Properties predicted by machine learning for materials that may not exist

Within ML-DFT-r2SCAN, In2FeNb6 (P-62m, no. 189) is found to have a c_v at 298 K of 0.252 J/g·K.
Within ML-DFT-r2SCAN, HfNiSn (F-43m) is found to have a c_v at 298 K of 0.198 J/g·K.
Sb2O3 (C2/c, no. 15) was studied in ML-r²SCAN+U, where its c_v at 298 K equals 0.344 J/g·K.
Within ML-r²SCAN+rVV10, Na2TlAu3Se9S3 (Cm) is found to have a c_v at 298 K of 0.255 J/g·K.
Within ML-DFT-r2SCAN, RuMoSi (F-43m, no. 216) is found to have a c_v at 298 K of 0.295 J/g·K.
Cr2Fe3Cu10O20 (P-1) was studied in ML-DFT-r2SCAN, where its c_v at 298 K equals 0.547 J/g·K.
Within ML-DFT-r2SCAN, RbBe2AlO3F2 (R-3c, no. 167) is found to have a c_v at 298 K of 0.686 J/g·K.
Within ML-r²SCAN+U, MgCuTi4O10 (R-3) is found to have a c_v at 298 K of 0.675 J/g·K.
CuTlNdLiSe4 (P-1, no. 2) was studied in ML-r²SCAN+rVV10, where its c_v at 298 K equals 0.257 J/g·K.
BeZn2GeS4 (I-4, no. 82) was studied in ML-DFT-r2SCAN, where its c_v at 298 K equals 0.512 J/g·K.
Within ML-DFT-r2SCAN, SnZnO3 (R3c, no. 161) is found to have a c_v at 298 K of 0.416 J/g·K.
Zn2CdMg2Se5 (I-4m2, no. 119) was studied in ML-r²SCAN+rVV10, where its c_v at 298 K equals 0.342 J/g·K.